Ca3As4O [P21/c] by ML-r2SCAN+rVV10 shifted to the HSE06 gap -> 589 nm birefringence 0.88
Li2GaSeO4F3 [P-1] by ML-r2SCAN shifted to the HSE06 gap -> 589 nm birefringence 0.048
Rb2NaAgS2 [Ibam] by ML-r2SCAN+rVV10 shifted to the HSE06 gap -> 589 nm birefringence 0.043
C4H12GaLi [P-1] by ML-r2SCAN+rVV10 shifted to the HSE06 gap -> 589 nm birefringence 0.028
Ba2GaMoO6 [I4/mmm] by ML-r2SCAN+U shifted to the HSE06 gap -> 589 nm birefringence 0.123
BeSb2 [P21212] by ML-r2SCAN shifted to the HSE06 gap -> 589 nm birefringence 0.39
ordered Ga2B4Te1.5Se2.5S5 [P-1] by ML-r2SCAN shifted to the HSE06 gap -> 589 nm birefringence 0.29
HfF4 [I41/amd] by ML-r2SCAN shifted to the HSE06 gap -> 589 nm birefringence 0.026